Estimates, from a fitted model

# ML-estimated direct energy gap [eV]; ML-estimated formation enthalpy [eV/atom]
Ge<sub>0.17</sub>Sn<sub>0.83</sub>S | 1.36, -0.48
Al<sub>13</sub>C<sub>6</sub>N<sub>5</sub> | 1.89, -0.78
P0.6Pt0.5N0.5O1.4 | 3.00, -1.3
lithium iron oxide Li<sub>2</sub>FeO<sub>2</sub> (P-3m1, no. 164) | 2.81, -1.9
strontium thulium lithium selenide SrTmLiSe<sub>3</sub> | 3.27, -2.0
Mg(CdAs)<sub>2</sub> | 0.70, -0.38
Cs<sub>6</sub>Br<sub>4</sub>O | 3.44, -1.8
SbSeCl | 2.02, -0.56
strontium dysprosium silver selenide SrDyAgSe<sub>3</sub> | 2.40, -1.7
Ba<sub>2</sub>VPO<sub>6</sub> | 2.19, -3.0
BH<sub>2</sub>C<sub>4</sub>Se<sub>3</sub> | 2.72, 0.13
potassium rhenium nitride K<sub>5</sub>ReN<sub>4</sub> | 3.05, -0.39
silver titanium oxide Ag<sub>4</sub>TiO<sub>4</sub> | 2.18, -1.2
cadmium carbide CdC<sub>3</sub> | 2.66, 0.55
tin indium sulfide Sn<sub>0.93</sub>In<sub>0.07</sub>S | 1.28, -0.50
CsBaSbS4 (Pnma) | 2.97, -1.2